Surrogate-model predictions for materials that may not exist

According to ML-HSE06, C16H14Cl2Mo2Pt6O5 (P-1) has an estimated energy gap of 2.0 eV.
At the ML-r2SCAN+rVV10 with HSE06 band edges level, monoclinic Ni3Sn4(20-1)/rhombohedral BaTiO3(11-20) (remark: this method failed a lab check) shows a Schottky barrier height for electrons of 0.2 eV.
At the ML-r2SCAN level, GaZnCaB3O8 (P2_12_12) shows an isotope-pure κph at T = 300 K, averaged over directions (BTE, r2SCAN) of 4 W/(m K).
At the ML-r2SCAN with HSE06 band edges level, Ge on Lu's site in Lu4Ge3O12 (I-43d) (remark: further charges may be stable) shows an E(0/−1) - E_VBM of 3.2 eV.
At the ML model of a learned potential level, amorphous Sb10Ge20Si12S58 shows a volumetric mass density of 2.9 g/cc.
According to ML-r2SCAN+rVV10, Pd3Mg2O8 (C2/m) has a formation energy from the elements of -1.3 eV/atom.
According to ML-r2SCAN+U and HSE06, Li2Co3V2O8(OH)2 (C2/m) has a clamped-ion dielectric permittivity ε(∞) of 3.9.
According to ML-r2SCAN+rVV10, hexagonal AgCoO2(10-10) covered by cubic SrTe(100) (remark: this method failed a lab check) has a work of separation W_sep of 0.7 J/m2.